At the ML-r2SCAN meta-GGA level, Mn₂Pd₉Sn [P4/mmm] shows an optical reflectivity R at 650 nm of 59.3 %.